To the reader: each result here is what a machine-learned model estimates the named functional would give, not a calculation or measurement. Some random noise has been added.

Density functional theory with surrogate r2SCAN+rVV10 puts the work of separation (relaxed, with the impurity staying on whichever surface gives the lower energy) for the interface between Pd(111) and ZrO2(210) (polar orthorhombic hafnia structure) containing F at a dose of 1.3e15 cm^-2 (remark: this method failed a lab check: a work of adhesion's change between two substrates) at 1.6 J/m².
Result for Rh(111) on Li2O(111) (antifluorite structure) with O at a coverage of 0.38 ML between them (remark: not checked against measurements), surrogate r2SCAN level, interfacial work of separation (both surfaces relaxed, impurity retained by the one that binds it more strongly): about 0.6 J/m².
Based on surrogate r2SCAN+rVV10, the work of separation for the Cu(001)/SiC(11-20) (4H structure) interface with Mn at a dose of 6.5e14 cm^-2 (remark: this method failed its lab check) is estimated at 3.1 J/m2.
For the relaxed work of separation (cost per unit area of detaching the film, with the impurity on the more favourable face) for a layer of Mo(110) on a substrate of ZrN(110) (rock salt structure) with Cl impurities at 1.2e15 cm⁻² sandwiched between them (remark: this method has passed no lab check, and failed one on pairs that react), the surrogate r2SCAN+rVV10 value is 2.5 J/m².
The surrogate r2SCAN result for the relaxed separation work of Fe(110) in contact with α-MoB-type MoB(112) across an interface containing a sheet density of 7.8e14 C atoms per cm² (remark: not checked against measurements) is 3.5 J/m².
